Every entry in this file is a machine-learned estimate of what the listed functional would return, not a calculated or measured result. Some random noise has been added.

With the ML-estimated HSE06 functional, the defect binding energy (pair and separate parts all uncharged, positive means bound) for Bi occupying one S site in the first coordination shell of one H atom adsorbed on the sheet in monolayer WS2 works out to 1.4 eV.
When the Zr-on-W substitution and the Be-on-W substitution in adjacent positions in the WS2 (P63/mmc) lattice is treated with ML-estimated HSE06, the binding energy (separated minus paired, all defects neutral) is 0.60 eV.
The ML-estimated HSE06 functional places the binding energy (cost of moving the two defects far apart, all species neutral) for the nearest-neighbour pair of the Fe adatom and a single Cl adatom in monolayer MoSe2 at about 2.9 eV.
With exchange and correlation described by ML-estimated HSE06, the association energy (energy released on pairing, with all species neutral) for ZrO2 (P21/c) containing one H atom in an interstitial position and Te substituting for O as nearest neighbours is 0.0 eV.
Result for the first-neighbour pair formed by Te substituting for As and one Hf atom in an interstitial position in GaAs (F-43m), ML-estimated HSE06 level, association energy (energy released on pairing, with all species neutral): -0.2 eV.
We report the ML-estimated HSE06 neutral-pair binding energy (positive when the pair is more stable than its separate neutral parts) for the Se-on-N substitution and W occupying one Ga site on neighbouring sites in GaN as 0.3 eV.
Applied to one Ag atom in place of a host Zn atom paired with substitutional Bi on the Zn site at nearest-neighbour distance in ZnS (remark: all defects neutral), ML-estimated HSE06 gives the pair binding energy as 3.44 eV.
For an interstitial Mn atom with a single Mo interstitial as its nearest neighbour in bulk 2H-WSe2, the ML-estimated HSE06 neutral-state binding energy is 1.8 eV.
ML-estimated HSE06 pair dissociation energy (energy needed to split the neutral pair into isolated neutral defects) for a single La atom replacing W in the first coordination shell of interstitial Ag in bulk 2H-WSe2: 2.2 eV.
The ML-estimated HSE06 value of the defect-pair binding energy for Ga2O3 with Ti at an interstitial site sitting right next to a vacant O site (remark: all defects neutral) is 1.37 eV.
Note that the ML-estimated HSE06 complex binding energy (sum of the two neutral formation energies minus that of the neutral pair) for the first-neighbour pair formed by Cl substituting for Se and N occupying one Se site in ZnSe (F-43m) is about 2.73 eV.
Our ML-estimated HSE06 estimate of the association energy (energy released on pairing, with all species neutral) for 3C-SiC containing substitutional Cl on the C site and Zn on the Si sublattice as nearest neighbours is 4.4 eV.
